Read every value below as a machine-learned estimate of what the stated method would give, not as a calculation or measurement. Some random noise has been added.

In the case of Sn(100) on fluorite-type CoSi2(110) with 2.5 Si atoms per square nanometre trapped beneath the film (remark: this method has passed no lab check, and failed one on pairs that react), the work of separation (relaxed separated slabs minus the joined interface, per unit area, with the impurity on its preferred side) from ML-predicted r2SCAN+rVV10 is 1.6 J/m2.
If you need the work of separation (relaxed separated slabs minus the joined interface, per unit area, with the impurity on its preferred side) for Ga(010) in contact with molybdenum disilicide-type WSi2(101) across an interface containing an amount of C equivalent to 1.12 ML (remark: this method has passed no lab check, and failed one on pairs that react), ML-predicted r2SCAN+rVV10 gives 1.69 J/m2.
The relaxed film-substrate work of separation for the Cu(001)/4H-type SiC(11-20) interface after the addition of 6.5e14 Mn atoms per square centimetre (remark: not checked against measurements), according to ML-predicted r2SCAN, is 3.0 J/m².
For a film of Ag(001) on rock salt-type VC(001) with 1.2e15 atoms/cm² of B at the interface (remark: not checked against measurements), ML-predicted r2SCAN gives the relaxed work of separation as 1.5 J/m2.
For the relaxed adhesion energy (work per area to split the interface, minimized over which surface keeps the impurity) for the Ta(110)-on-HfO2(001) (baddeleyite structure) interface carrying F at 3/4 monolayer coverage (remark: not checked against measurements), the ML-predicted r2SCAN value is 1.0 J/m².
For an interface holding H at a dose of 8.4e14 cm^-2 between Ir(111) and YF3(111) (β-YF3 structure) (remark: this method failed a lab check: a work of adhesion's change between two substrates), we find the ML-predicted r2SCAN+rVV10 interfacial work of separation to be 0.5 J/m².
